A fitted model's guesses for materials that may not exist.

| formula | theory | remark | E_c − E_F at the interface [eV] |
|---|---|---|---|
| La₃In/6H-SiC(0001̄) contact | ML-r2SCAN with HSE06 band edges | this method failed a lab check | 1.88 |
| Pt₃In/c-BN(110) contact | ML-r2SCAN with HSE06 band edges | this method failed a lab check | 2.76 |